Calculated results with some random noise added

approximate HSE gives Sr_Hf–N_O in baddeleyite-type hafnium oxide a binding energy (N_O• + Sr_Hf′′ ⇌ (N_O–Sr_Hf)′, energy cost of separating the pair) of 1.08 eV.